Estimates for ideal, clean interfaces

Formula & Functional & Remark & Result \\
\hline
Im-3m W(111) on P-3m1 Nd2O2Se(0001) & ML-r2SCAN+rVV10 & this method failed a lab check: work of separation & work of interfacial separation 2 J/m2 \\
trigonal Ti₂O(101̄0) on a cubic Ca₃BiN(100) substrate & ML-r2SCAN+rVV10 & this method failed a lab check: work of separation & work of interfacial separation 2.23 J/m2 \\
Fd-3m ZrMo2(110) on Fd-3m PrPt2(110) & ML-r2SCAN+rVV10 & - & work of interfacial separation 4.61 J/m2 \\
β′-TaRu(110) on a tetragonal ZnGeP₂(100) substrate & ML-r2SCAN+rVV10 & this method failed a lab check: work of separation & work of interfacial separation 2.85 J/m2 \\
Al(111)/B-ended YB₂(0001) (aluminium diboride structure) & ML-r2SCAN+rVV10 & this method has passed no lab check, and failed one on pairs that react & work of separation (WoS) 3.79 J/m2 \\
rock-salt HoAs(100) on a cubic ZnSe(100) substrate & ML-r2SCAN+rVV10 & this method failed a lab check: work of separation & work of interfacial separation 1.03 J/m2 \\
Al(001) on TaN(110) (rock salt structure) & ML-r2SCAN+rVV10 & this method has passed no lab check, and failed one on pairs that react & work of separation (WoS) 3.18 J/m2 \\
rhombohedral RbLuS₂(0001) on a GaSe(0001) [P6₃/mmc] substrate & ML-r2SCAN+rVV10 & - & work of interfacial separation 0.22 J/m2 \\
tetragonal PbTiO₃(100) on a monoclinic NdS₂(100) substrate & ML-r2SCAN+rVV10 & - & work of interfacial separation 1.6 J/m2 \\
Ce(001) on NbN(110) (rock salt structure) & ML-r2SCAN+rVV10 & this method has passed no lab check, and failed one on pairs that react & work of separation (WoS) 3.54 J/m2 \\
tetragonal BaCu₂O₂(100) on a tetragonal KAgO(101) substrate & ML-r2SCAN+rVV10 & - & work of interfacial separation 0.88 J/m2 \\
hexagonal Sc₂O₂S(0001) on a rhombohedral CaSnF₆(011̄2) substrate & ML-r2SCAN+rVV10 & - & work of interfacial separation 0.62 J/m2 \\